Within ML-r2SCAN+D3, amorphous Ge–Si–Se–S (46 at.% Ge, 14 at.% Si, 19 at.% Se and 21 at.% S) (remark: a learned potential made the glass) is found to have a per-atom formation energy of -0.13 eV atom⁻¹.

Within ML-DFT (r2SCAN), Mn₇Si₃ in #4 is found to have a plasma energy ħω_p of 1.49 eV.